| crystal | symmetry | system | method | remark | result |
|---|---|---|---|---|---|
| Sn(100) bonded to Ni$_{2}$Si(101) | - | - | ML-r2SCAN+rVV10 | this method failed a lab check | work of separation 2.17 J/m² |
| Ca3Mn2S6 | I4/mmm | - | ML-r2SCAN+rVV10 | without LO-TO splitting | ω$_{max}$(Γ) 373 cm^-1 |
| Sc2RhAg2 | C2/m | - | ML-DFT-r2SCAN | - | modulus of rigidity (G) 32.2 GPa |
| P4/mmm MnIr(110) on Fm-3m Na2Se(110) | - | - | ML-r2SCAN+rVV10 with HSE06 band edges | this method failed a lab check | electron injection barrier 0.35 eV |
| hexagonal MoC(10-10) grown on X$_{1}$-La$_{2}$SiO$_{5}$(100) | - | - | ML-r2SCAN+rVV10 | this method failed a lab check | work of separation 0.84 J/m² |
| ordered ZnSe$_{0.5}$S$_{0.5}$ | R3m, #160 | - | ML-DFT-HSE06 | - | predicted band gap 2.64 eV |
| LaGe on GaSb(110) | - | - | ML-DFT-r2SCAN | - | interface energy -0.28 J/m² |
| Co1 Pd1 U1(101) | Imma, #74 | - | ML-RPBE | - | E$_{ad}$ of C using RPBE 2.00 eV |
| TiN(100) contact to ML α-In$_{2}$Se$_{3}$ (tetrahedral In down) | - | - | ML-r2SCAN+rVV10 | - | work of adhesion W$_{adh}$ for rigid separation 0.57 J/m² |
| ordered GeTe$_{0.5}$Se$_{0.5}$ | R-3m, #166 | $\mathrm{Zn_{Ge}}$ | ML-DFT-HSE06 | further charges may be stable | transition level ε(+1/0) measured from the VBM 0.01 eV |
| Au1 Cu2 Pd6 | Fmmm, #69 | - | ML-DFT-r2SCAN | - | formation enthalpy -0.07 eV per atom |
| W2SeS3 | P-6m2 | (20-21) surface, from the bulk band edges | ML-DFT-HSE06 | - | ionization potential 5.28 eV |
| film of cubic Ir(100) on cubic SrTiO$_{3}$(100), lattice match 3 | - | - | ML-r2SCAN+rVV10 with HSE06 band edges | this method failed a lab check | electron injection barrier 0.59 eV |
| Hf3 In1 Se2 | P6$_{3}$/mmc, #194 | hafnium–indium anti-site defect pair, charge: 0 | ML-DFT-r2SCAN | - | formation energy of a pair of neighbouring anti-site defects 2.62 eV |
| Ag1 Au1 Y1 | P-62m, #189 | - | ML-DFT-r2SCAN | - | formation enthalpy -0.63 eV per atom |
| Al$_{3}$Sc(111) bonded to corundum-structured In$_{2}$O$_{3}$(01−12) | - | - | ML-r2SCAN+rVV10 | this method failed a lab check | work of separation 2.20 J/m² |
| CuMgVO4 | Cmcm | (010) surface, from the bulk band edges | ML-DFT-HSE06 | - | ionization potential 6.79 eV |
| crystalline Re$_{3}$W electrode on a-Al$_{2}$O$_{3}$, with 4.5 interfacial O atoms per nm² | - | - | ML-DFT-r2SCAN | a learned potential made the glass; this method failed a lab check | effective work function of the metal on the dielectric 4.83 eV |
| amorphous Si53P47 oxynitride with 18% N | - | - | ML-r2SCAN+rVV10 | a learned potential made the glass | E$_{form}$ -2.32 eV per atom |
| P63mc MgTe(11-20) on P-421m BaS3(001) | - | - | ML-r2SCAN+rVV10 with HSE06 band edges | - | barrier height for holes going from the film to the substrate 0.55 eV |
| Ba2 Mg1 S5 | Pnma, #62 | - | ML-r2SCAN and r2SCAN+rVV10 | - | ε(0) 10.3 |
| Ag1 In1 Mg2 Te4 | I-42m, #121 | $\mathrm{Li_{Mg}}$ | ML-r2SCAN+rVV10 with HSE06 band edges | further charges may be stable | transition level ε(0/−1) measured from the VBM 0.21 eV |
| lanthanum sulphate | R-3c, #167 | - | ML-DFT-HSE06 | - | predicted band gap 7.34 eV |
| Ni1 O8 P2 Sn1 | P2$_{1}$/m, #11 | - | ML-DFT-HSE06 | - | predicted band gap 4.64 eV |
| ordered Hg$_{0.5}$Zn$_{0.5}$Se$_{0.5}$S$_{0.5}$(01-12) | R3m, #160 | - | ML-DFT-r2SCAN | - | γ$_{surf}$ 0.31 J/m² |
| Ge3 Ru2 | Pbcn, #60 | $\mathrm{Sb_{Ge}}$ | ML-r2SCAN with HSE06 band edges | further charges may be stable | transition level ε(+1/0) measured from the VBM 0.85 eV |
| cubic LiBr(100) grown on trigonal B$_{2}$O$_{3}$(10-11), lattice match 2 | - | - | ML-r2SCAN+rVV10 | this method failed a lab check | work of separation 0.31 J/m² |
| As11 Ga5 Mg3 Si3 | C2, #5 | - | ML-DFT-r2SCAN | - | ε(0) 12.2 |
| Mg1 Mn2 Sb2 V1 | Pmn2$_{1}$, #31 | - | ML-DFT-r2SCAN | - | bulk elastic modulus 60 GPa |
| Ge3 Mg2 Se8 | P2$_{1}$3, #198 | - | ML-r2SCAN+rVV10 | - | bulk elastic modulus 36.0 GPa |
| Ag1 O2 Rh1 | R-3m, #166 | interstitial silver ($\mathrm{Ag_{i}}$) diffusion, ion charge: 1, path: the easiest | ML-HSE06 on a learned potential's paths | - | migration barrier E$_{m}$ 0.18 eV |
| Ga3Se2S2 | C2/m | - | ML-DFT-r2SCAN | - | predicted band gap 0.00 eV |